{"compound": "SiO2/HfO2 (amorphous, dipole layer: W oxide, cation dose: 3.6×10¹⁴/cm²)", "method": "ML-r²SCAN", "remark": "a learned potential made the glass; this method failed a lab check; the HfO2 is largely crystalline", "threshold voltage shift [V]": -0.222}
{"compound": "amorphous Si54Mo37Ti9 oxide", "method": "ML-r²SCAN", "remark": "a learned potential made the glass", "static relative permittivity ε_r": 6.90}
{"compound": "Al7Zn14Si2P7Se17", "space_group": "P1, triclinic", "method": "ML-HSE", "estimated E_gap [eV]": 1.72}
{"compound": "ZnCu3Hf4O12", "space_group": "Im-3, cubic", "method": "ML-r²SCAN", "bulk elastic modulus [GPa]": 214}
{"compound": "Co2Mn2Ge", "space_group": "R-3m, rhombohedral", "method": "ML-r²SCAN", "ΔH_f [eV/atom]": -0.16}
{"compound": "Pb(OH)Cl", "space_group": "P63mc", "method": "ML-r2SCAN+rVV10", "estimated E_gap [eV]": 3.46}
{"compound": "Ta2NbB3O12", "space_group": "P1, triclinic", "method": "ML-r²SCAN", "electron effective mass [m_0]": 3.7}
{"compound": "Cr3Mn", "space_group": "I4/m", "method": "ML-HSE", "estimated E_gap [eV]": 0.00}